Output of a DFT surrogate for possibly hypothetical materials (not first-principles results):

Calculations on the In0.5Ga0.5As0.75Sb0.25–In0.5625Ga0.4375As0.125Sb0.875 heterointerface, strained to In0.325Ga0.675As (110) with ML-HSE06+SOC (remark: this method failed a lab check) yield a valence-band edge of the first layer above that of the second layer of -0.7 eV.
Calculations on the AlAs1−xPx (x = 0.25)–GaAs1−xPx (x = 0.0625) heterointerface, strained to InAs (001) with ML-HSE06+SOC (remark: this method failed a lab check) yield a valence-band edge of the first layer above that of the second layer of -0.6 eV.
With ML-HSE06+SOC, we obtain for In0.375Ga0.625P/In0.375Ga0.625As0.25P0.75 on GaAs(001) (remark: this method failed a lab check) a valence-band edge of the first layer above that of the second layer of -0.1 eV.
With ML-HSE06+SOC, we obtain for the In0.125Al0.6875Ga0.1875As0.875P0.125–Zn0.5625Cd0.1875Mg0.25S0.4375Se0.125Te0.4375 heterointerface, strained to InP (001) (remark: this method failed a lab check) a valence-band edge of the first layer above that of the second layer of 0.4 eV.
With ML-HSE06+SOC, we obtain for the InxGa1−xAs (x = 0.8125)–InxGa1−xP (x = 0.5) heterointerface, strained to InP (001) (remark: this method failed a lab check) a valence-band edge of the first layer above that of the second layer of 0.3 eV.
With ML-HSE06+SOC, we obtain for the AlAs1−xPx (x = 0.4375)–AlP heterointerface, strained to InAs (110) (remark: this method failed a lab check) a valence-band edge of the first layer above that of the second layer of 0.1 eV.
With ML-HSE06+SOC, we obtain for the InxGa1−xAs (x = 0.9375)–Al0.5Ga0.5As0.25Sb0.75 heterointerface, strained to In0.125Al0.875Sb (001) (remark: this method failed a lab check) a valence-band edge of the first layer above that of the second layer of -0.3 eV.
With ML-HSE06+SOC, we obtain for InAs0.625P0.375/GaSb on AlAs0.3125Sb0.6875(001) (remark: this method failed a lab check) a valence-band edge of the first layer above that of the second layer of -0.8 eV.
With ML-HSE06+SOC, we obtain for AlAs0.6875P0.3125/Hg0.125Mg0.875S on GaAs(001) (remark: this method failed a lab check) a valence-band edge of the first layer above that of the second layer of 1.6 eV.
With ML-HSE06+SOC, we obtain for the Hg0.3125Mg0.6875Se0.9375Te0.0625–InxAl1−xAs (x = 0.5) heterointerface, strained to CdSe (001) (remark: this method failed a lab check) a valence-band edge of the first layer above that of the second layer of -0.8 eV.
Calculations on the InxGa1−xSb (x = 0.1875)–In0.25Al0.75As0.375Sb0.625 heterointerface, strained to In0.3125Al0.6875Sb (001) with ML-HSE06+SOC (remark: this method failed a lab check) yield a valence-band edge of the first layer above that of the second layer of 0.4 eV.
Calculations on the ZnxCd1−xTe (x = 0.75)–Hg0.4375Cd0.5625S0.625Se0.375 heterointerface, strained to GaSb (001) with ML-HSE06+SOC (remark: this method failed a lab check) yield a valence-band edge of the first layer above that of the second layer of 0.7 eV.